Approximate values from a learned model (not first-principles results):

Calculations on N on O's site in Be2ScTaO6 (space group Fm-3m) with ML-r2SCAN with HSE06 band edges (remark: further charges may be stable) yield an acceptor ionization energy (0/-1) of 1.9 eV.